Neural-network predictions for real and hypothetical materials (not simulated directly):

junction between In0.1875Al0.5625Ga0.25As0.9375Sb0.0625 and Si0.21875Ge0.78125, coherently strained to (001)-oriented Ge | ML-HSE06 + spin-orbit coupling (remark: this method failed a lab check) | ΔEc (second layer relative to the first layer): -0.22 eV
CaAgTeF [#129] | ML-r²SCAN (remark: without LO-TO splitting) | highest-frequency Γ mode without LO–TO splitting: 285 cm^-1
Y2Fe3Si5 [P4/mnc], (103) surface | ML-r²SCAN | E_vac − EF: 3.88 eV
(100) TlRe2O4 surface [#227] | ML-r²SCAN | γ_surf: 0.65 J m-2
TlMg2Cl6 [#12] | ML-r2SCAN+U+rVV10 | effective mass of holes: 2.44 mₑ
amorphous Si86Mg10P4 oxide | ML-r2SCAN+rVV10 (remark: a learned potential made the glass) | tensile modulus: 69 GPa
Na2AgSb [Cmcm], (010) surface | ML-r2SCAN+rVV10 | γ_surf: 0.44 J m-2
NbAl3/InGaP2(001) stack | ML-r2SCAN with HSE06 band edges (remark: this method failed a lab check) | φBn: 0.64 eV